Compound & Theory & Remark & Work of separation W_sep without relaxation [J/m²] \\
\hline
Mo₃W–amorphous HfO₂ interface & ML-r²SCAN & a learned potential made the glass & 2.75 \\
crystalline TaW–amorphous Al₂O₃ interface & ML-r²SCAN & a learned potential made the glass & 3.03 \\
Ir3Ru on amorphous HfSiO4 & ML-r²SCAN & a learned potential made the glass & 0.98 \\
Cu₃Co–amorphous ZrO₂ interface & ML-r²SCAN & a learned potential made the glass & 1.30 \\
Pb₃Al–amorphous ZrO₂ interface & ML-r²SCAN & a learned potential made the glass & 0.79 \\
AlCd–amorphous ZrO₂ interface & ML-r²SCAN & a learned potential made the glass & 1.57 \\
crystalline Sr3WN4 on amorphous HfO2 with 2 O/nm² between them & ML-r²SCAN & a learned potential made the glass & 3.01 \\
NbW on amorphous HfO2 with 7 O/nm² between them & ML-r²SCAN & a learned potential made the glass & 3.15 \\
Au₃Cr–amorphous SiO₂ interface & ML-r²SCAN & a learned potential made the glass & 0.33 \\
largely disordered AuTi on amorphous HfO2 with 7 O/nm² between them & ML-r²SCAN & a learned potential made the glass & 3.87 \\
largely disordered Ba3Al on amorphous Al2O3 with 4.5 O/nm² between them & ML-r²SCAN & a learned potential made the glass & 2.48 \\
largely disordered BePb–amorphous HfSiO₄ interface, with 2 O/nm² at the interface & ML-r²SCAN & a learned potential made the glass & 1.55 \\
Bi₃Ir–amorphous HfSiO₄ interface & ML-r²SCAN & a learned potential made the glass & 0.14 \\
ZrNb–amorphous ZrO₂ interface & ML-r²SCAN & a learned potential made the glass & 3.93 \\
largely disordered TiHf on amorphous HfO2 with 4.5 O/nm² between them & ML-r²SCAN & a learned potential made the glass & 3.80 \\
SnSi–amorphous HfO₂ interface & ML-r²SCAN & a learned potential made the glass & 1.08 \\
crystalline Hf₃Zr–amorphous ZrO₂ interface, with 7 O/nm² at the interface & ML-r²SCAN & a learned potential made the glass & 3.19 \\
crystalline V₃Ti–amorphous Al₂O₃ interface, with 2 O/nm² at the interface & ML-r²SCAN & a learned potential made the glass & 3.25 \\
BiCu–amorphous HfO₂ interface & ML-r²SCAN & a learned potential made the glass & 0.20 \\
Fe3Ca on amorphous Al2O3 with 7 O/nm² between them & ML-r²SCAN & a learned potential made the glass & 2.28 \\
crystalline Ti₃YN₄–amorphous Al₂O₃ interface, with 7 O/nm² at the interface & ML-r²SCAN & a learned potential made the glass & 4.02 \\
AuIr on amorphous ZrO2 with 2 O/nm² between them & ML-r²SCAN & a learned potential made the glass & 1.88 \\
crystalline LaN–amorphous ZrO₂ interface & ML-r²SCAN & a learned potential made the glass & 2.52 \\
SrSi on amorphous HfO2 & ML-r²SCAN & a learned potential made the glass & 2.28 \\
Re₃Ti–amorphous ZrO₂ interface, with 7 O/nm² at the interface & ML-r²SCAN & a learned potential made the glass & 3.45 \\
crystalline Nb₃Al–amorphous ZrO₂ interface & ML-r²SCAN & a learned potential made the glass & 3.10 \\
Nb₃Lu–amorphous HfO₂ interface & ML-r²SCAN & a learned potential made the glass & 3.52 \\
Ta₃Mg–amorphous ZrO₂ interface, with 4.5 O/nm² at the interface & ML-r²SCAN & a learned potential made the glass & 3.41 \\
AuSr–amorphous ZrO₂ interface & ML-r²SCAN & a learned potential made the glass & 2.17 \\
Ni₃Mn–amorphous HfO₂ interface & ML-r²SCAN & a learned potential made the glass & 1.93 \\
Pt₃Cr–amorphous ZrO₂ interface & ML-r²SCAN & a learned potential made the glass & 2.10 \\
crystalline Ru₃Ir–amorphous Al₂O₃ interface, with 7 O/nm² at the interface & ML-r²SCAN & a learned potential made the glass & 1.27 \\